# Surrogate-model predictions for known or invented materials

ML-r²SCAN+rVV10 run on CsKTiSeS₂ (C2/m, monoclinic), at T = 300 K finished: median mean free path of heat-carrying phonons = 4.1 nm
ML-r²SCAN+rVV10 run on ordered MgTe₀.₂Se₀.₈ (I4̄m2, tetragonal), at T = 300 K finished: median mean free path of heat-carrying phonons = 59 nm
ML-r²SCAN+U run on palladium gold fluoride PdAuF₆ (P1̄, triclinic), at T = 300 K finished: median mean free path of heat-carrying phonons = 11.9 nm
ML-r²SCAN+U run on magnesium manganese niobium oxide Mg₂MnNb₂O₈ (C2/c, monoclinic), at T = 300 K finished: median mean free path of heat-carrying phonons = 29.0 nm
ML-r²SCAN run on Ra2CePdO6 (C2/c), at 300 K finished: median mean free path of heat-carrying phonons = 18.7 nm
ML-r²SCAN+U run on α-MnF₄, at T = 300 K finished: median mean free path of heat-carrying phonons = 16.9 nm
ML-r²SCAN run on KAgHgGeS4 (I-4), at 300 K finished: median mean free path of heat-carrying phonons = 11.7 nm
ML-r²SCAN+rVV10 run on mercury beryllium telluride HgBeTe₂ (P4̄2c, tetragonal), at T = 300 K finished: median mean free path of heat-carrying phonons = 43 nm